Predictions of a model fitted to DFT for possibly hypothetical materials (not first-principles results).

compound, symmetry, system, theory, remark, result
ScZr2SnN2, P63/mmc, (21-30) surface, ML-r²SCAN, -, surface energy 1.58 J/m2
FeSeP2O8, "P2_1/m, #11", -, ML-r²SCAN+U, -, mean electron effective mass 9.8 m_e
W2ZnO5, "P1, #1", -, ML-r²SCAN, -, hole mass 1.91 m_e
BaNb4O6 (001) [P4/mmm]/cobalt triantimonide (110) [Im-3] Schottky contact, -, -, ML-r²SCAN+rVV10 with HSE06 band edges, this method failed a lab check, electron barrier 0.61 eV
ZnS (zinc sulphide), "F-43m, #216", Hg on the Zn site, ML-r²SCAN with HSE06 band edges, further charges may be stable, transition level above valence band (0/-1) 3.17 eV
"gallium arsenide/In0.4375Al0.5Ga0.0625P interface, coherently strained to (110)-oriented GaAs", -, -, ML-HSE06 + SOC, this method failed a lab check, electron barrier from the first layer into the second 0.13 eV
"AlCa on hafnium oxide, interfacial oxygen 7 nm⁻²", -, -, ML-r²SCAN, a learned potential made the glass, unrelaxed work of separation 3.00 J/m²
"AlAsSb (Sb fraction 0.375)/In0.3125Al0.6875As0.875P0.125 interface, coherently strained to (001)-oriented InP", -, -, ML-HSE06 + SOC, this method failed a lab check, electron barrier from the first layer into the second -0.02 eV